Approximate values from a learned model for known or invented materials (not simulated directly):

ML-r2SCAN+rVV10 with HSE06 band edges predicts that magnesium fluoride (101) (P42/mnm) on top of Lu2WO6(101) (P2/c) has a valence offset (film less substrate) of -2.2 eV.
ML-r²SCAN predicts that the S–Al exchange defect in triclinic Cu5AlO3S (P1, no. 1) (charge: 0) has an energy to exchange two nearby atoms of 4.9 eV.
ML-r2SCAN+rVV10 gives ZnSc4Te5 (I4/mmm) an energy of formation of -1.2 eV per atom.
ML-r2SCAN+rVV10 predicts that tetragonal BiSbTeO2 (I4/mmm, no. 139) has a bulk modulus of 78 GPa.
ML-r²SCAN predicts that triclinic Rb3La2Y2In2GaO12 (P-1, no. 2) has an energy of formation of -2.7 eV per atom.
ML-r²SCAN gives orthorhombic KBa3Ru2Co9 intermetallic (Cmcm, no. 63) a bulk modulus of 44 GPa.
ML-r2SCAN with HSE06's shift gives glassy Se–S (39 at.% Se and 61 at.% S) (remark: a learned potential made the glass; this method failed a lab check) a predicted Tauc gap of 2.0 eV.
ML-r²SCAN gives rhombohedral lanthanum silver oxide La3AgO5 (R3m, no. 160) an electronic permittivity of 4.4.
ML-HSE06 gives the (010) surface plane of orthorhombic potassium cesium aluminum phosphide K2CsAlP2 (Ibam, no. 72) (from the bulk band edges) an ionization potential of 1.8 eV.
ML-HSE06 predicts that the (112) surface plane of monoclinic barium zinc ruthenium oxide Ba6ZnRu2O12 (C2/m, no. 12) (from the bulk band edges) has an ionization potential of 4.7 eV.
ML-r2SCAN+rVV10 with HSE06 band edges predicts that P-3m1 ZrSe2(0001) on I4/mmm SrO2(001) has a valence offset (film less substrate) of 0.6 eV.
ML-r2SCAN+rVV10 with HSE06 band edges predicts that Pmmm KAuO2(010) on P42/ncm AuBr(001) has a valence offset (film less substrate) of 0.7 eV.